Within ML-r2SCAN+rVV10, Ag3In2(AsO4)3 (C2/c, #15) is found to have an electron effective mass of 0.3 m₀.
Within ML-r2SCAN+rVV10, Li4Cd3Ga (P-4m2, #115) is found to have an estimated energy gap of 0.0 eV.
Sc2SbS5 (C2/m, #12) was studied in ML-DD-RSH-CAM with spin-orbit coupling, where its estimated energy gap equals 1.7 eV.
ZnO(000-1) contacted by MnSi was studied in ML-r²SCAN, where its interface energy equals 0.8 J/m2.
the (10-10) Mg3Hf5N surface (P63/mcm, #193) was studied in ML-r²SCAN, where its workfunction equals 3.8 eV.
a-Ge13S53Si22Te12 was studied in ML-r2SCAN+D3 (remark: a learned potential made the glass), where its energy of formation per atom equals -0.4 eV/atom.
LaNi3 on ZnO(0001) was studied in ML-r2SCAN with HSE06 band edges (remark: this method failed a lab check), where its n-type Schottky barrier height equals -0.5 eV.
the (103) TmNbSi surface (P4/nmm, #129) was studied in ML-r²SCAN, where its workfunction equals 3.7 eV.